compound; space group; theory; E_form (SOC) [eV per atom]
beryllium strontium aluminum antimonide BeSr2Al2Sb4; C2/m; ML-r²SCAN+rVV10; -0.58